Estimates, from a fitted model

# ML-estimated lattice constant a [Å]; ML-estimated modulus of compression [GPa]; ML-estimated Debye temperature [K]; ML-estimated indentation hardness [gigapascals]
P6$_{3}$/mmc Li$_{0.08}$Na$_{0.92}$CoO$_{2.06}$ 2.90, 152, 607, 8.5
P6$_{3}$/mmc Pd$_{0.9}$Pt$_{0.1}$ 5.11, 207, 270, 0.82
P-6m2 KBaCO3F 5.49, 44.8, 299, 2.29
P4/mmm CoAl$_{8}$Lu$_{2}$ 4.39, 95, 442, 3.95
P6/mmm Cl0.3Mo0.7Ge2 5.38, 121, 416, 5.3
R-3 Sr$_{6}$H$_{4}$Cl$_{5}$Mo$_{2}$Se$_{4}$ 7.0, 41.7, 226, 2.33
Pm-3m ZrCu$_{0.96}$Ge$_{0.04}$ 3.54, 109, 271, 4.77
R-3m NaCuO4 5.44, 34.7, 321, 2.15